Surrogate-model predictions

{"compound": "Ni₃Sn₄(100) (C2/m)/NbC(100) (Fm3̄m) interface", "method": "ML-predicted r2SCAN+rVV10", "work per unit area to separate the interface into two free surfaces [J m-2]": 2.56}
{"compound": "I4/mmm Gd2BiO2(101) on Cmcm TaB(001)", "method": "ML-predicted r2SCAN+rVV10", "work per unit area to separate the interface into two free surfaces [J m-2]": 2.21}
{"compound": "YIr₂(110) (Fd3̄m)/PbTiO₃(100) (P4mm) interface", "method": "ML-predicted r2SCAN+rVV10", "remark": "this method failed a lab check: work of separation", "work per unit area to separate the interface into two free surfaces [J m-2]": 2.18}
{"compound": "ScTaO₄(010) (P2/c)/GeO₂(011̄1) (P3₁21) interface", "method": "ML-predicted r2SCAN+rVV10", "work per unit area to separate the interface into two free surfaces [J m-2]": 1.19}
{"compound": "TiTe₂(0001) (P3̄m1)/Te₃SeO₈(001) (P1̄) interface", "method": "ML-predicted r2SCAN+rVV10", "remark": "this method failed a lab check: work of separation", "work per unit area to separate the interface into two free surfaces [J m-2]": 0.19}
{"compound": "CuAu₃(110) (Pm3̄m)/SrHfO₃(001) (Pnma) interface", "method": "ML-predicted r2SCAN+rVV10", "remark": "this method failed a lab check: work of separation", "work per unit area to separate the interface into two free surfaces [J m-2]": 1.54}
{"compound": "SrPd₅(112̄1) (P6/mmm)/Al₂O₃(011̄2) (R3̄c) interface", "method": "ML-predicted r2SCAN+rVV10", "remark": "this method failed a lab check: work of separation", "work per unit area to separate the interface into two free surfaces [J m-2]": 1.56}
{"compound": "AgMg(110) on a TiSi₂(010) (C54 type) substrate", "method": "ML-predicted r2SCAN+rVV10", "remark": "this method has passed no lab check, and failed one on pairs that react", "reversible work per unit area to separate the interface into two free surfaces [J m-2]": 1.99}
{"compound": "Mg(101̄0) (P6₃/mmc)/Mg₂Sn(111) (Fm3̄m) interface", "method": "ML-predicted r2SCAN+rVV10", "remark": "this method failed a lab check: work of separation", "work per unit area to separate the interface into two free surfaces [J m-2]": 0.88}
{"compound": "I4/mmm Mn2Au(110) on Fm-3m TiN(100)", "method": "ML-predicted r2SCAN+rVV10", "work per unit area to separate the interface into two free surfaces [J m-2]": 1.55}
{"compound": "Mo₂N(001) (I4₁/amd)/Cu₃Al(001) (Pmmn) interface", "method": "ML-predicted r2SCAN+rVV10", "work per unit area to separate the interface into two free surfaces [J m-2]": 2.68}
{"compound": "Pm-3n Nb3Pt(110) on Cc Cu2SiS3(010)", "method": "ML-predicted r2SCAN+rVV10", "remark": "this method failed a lab check: work of separation", "work per unit area to separate the interface into two free surfaces [J m-2]": 2.9}
{"compound": "Be(0001) on a bixbyite-type Y₂O₃(110) substrate", "method": "ML-predicted r2SCAN+rVV10", "remark": "this method failed a lab check: a work of adhesion's change between two substrates", "reversible work per unit area to separate the interface into two free surfaces [J m-2]": 1.52}
{"compound": "PtO₂(100) (Pnnm)/FeSi(110) (P2₁3) interface", "method": "ML-predicted r2SCAN+rVV10", "work per unit area to separate the interface into two free surfaces [J m-2]": 4.12}
{"compound": "AgMg(110) on MoO2(−101) (tugarinovite structure)", "method": "ML-predicted r2SCAN+rVV10", "remark": "this method has passed no lab check, and failed one on pairs that react", "reversible work per unit area to separate the interface into two free surfaces [J m-2]": 1.76}
{"compound": "F-43m AlP(100) on I4/mmm Sr4As2O(001)", "method": "ML-predicted r2SCAN+rVV10", "work per unit area to separate the interface into two free surfaces [J m-2]": 1.44}
{"compound": "Ti₆O(101̄0) (P3̄1c)/FeAl₆(111) (Cmcm) interface", "method": "ML-predicted r2SCAN+rVV10", "work per unit area to separate the interface into two free surfaces [J m-2]": 3.79}
{"compound": "Mo(110) on a Si-terminated caesium chloride-type RuSi(111) substrate", "method": "ML-predicted r2SCAN+rVV10", "remark": "this method has passed no lab check, and failed one on pairs that react", "reversible work per unit area to separate the interface into two free surfaces [J m-2]": 4.26}
{"compound": "MgPd(110) (Pm3̄m)/Yb₃Si₅(101̄1) (P6̄2m) interface", "method": "ML-predicted r2SCAN+rVV10", "work per unit area to separate the interface into two free surfaces [J m-2]": 1.95}
{"compound": "TiN(001) on a molybdenum disilicide-type MoSi₂(101) substrate", "method": "ML-predicted r2SCAN+rVV10", "remark": "this method has passed no lab check, and failed one on pairs that react", "reversible work per unit area to separate the interface into two free surfaces [J m-2]": 1.89}
{"compound": "CuAu(101) on an ilmenite-type MgTiO₃(101̄4) substrate", "method": "ML-predicted r2SCAN+rVV10", "remark": "this method failed a lab check: a work of adhesion's change between two substrates", "reversible work per unit area to separate the interface into two free surfaces [J m-2]": 0.78}
{"compound": "V₃Sn(100) (Pm3̄n)/Pt(110) (Fm3̄m) interface", "method": "ML-predicted r2SCAN+rVV10", "work per unit area to separate the interface into two free surfaces [J m-2]": 5.38}
{"compound": "BaAl₂O₄(101̄0) (P6₃22)/ZnGeO₃(0001) (R3̄) interface", "method": "ML-predicted r2SCAN+rVV10", "work per unit area to separate the interface into two free surfaces [J m-2]": 1.66}
{"compound": "F-43m BN(110) on P42/nmc HfO2(101)", "method": "ML-predicted r2SCAN+rVV10", "work per unit area to separate the interface into two free surfaces [J m-2]": 1.23}
{"compound": "Pm-3m BaMoO3(100) on Pnma FeB(110)", "method": "ML-predicted r2SCAN+rVV10", "work per unit area to separate the interface into two free surfaces [J m-2]": 2.78}
{"compound": "LiPd(101̄1) (P6̄m2)/RuAl(100) (Pm3̄m) interface", "method": "ML-predicted r2SCAN+rVV10", "work per unit area to separate the interface into two free surfaces [J m-2]": 3.26}
{"compound": "P42/mnm CoGa3(001) on I4/mmm SnF4(001)", "method": "ML-predicted r2SCAN+rVV10", "remark": "this method failed a lab check: work of separation", "work per unit area to separate the interface into two free surfaces [J m-2]": 0.69}
{"compound": "FeNi₃(111) (Pm3̄m)/TaNi₃(100) (Pmmn) interface", "method": "ML-predicted r2SCAN+rVV10", "work per unit area to separate the interface into two free surfaces [J m-2]": 5.26}
{"compound": "Fm-3m CoSi2(111) on Fm-3m LuS(100)", "method": "ML-predicted r2SCAN+rVV10", "work per unit area to separate the interface into two free surfaces [J m-2]": 1.98}
{"compound": "MoO₂(101̄) (P2₁/c)/PtF₄(100) (Fdd2) interface", "method": "ML-predicted r2SCAN+rVV10", "remark": "this method failed a lab check: work of separation", "work per unit area to separate the interface into two free surfaces [J m-2]": 1.48}
{"compound": "Pnma Ca3AsN(110) on P-3m1 Nd2O2Se(0001)", "method": "ML-predicted r2SCAN+rVV10", "work per unit area to separate the interface into two free surfaces [J m-2]": 0.86}
{"compound": "Pm-3m LaZn(110) on Fd-3m Ca2Nb2O7(110)", "method": "ML-predicted r2SCAN+rVV10", "remark": "this method failed a lab check: work of separation", "work per unit area to separate the interface into two free surfaces [J m-2]": 1.43}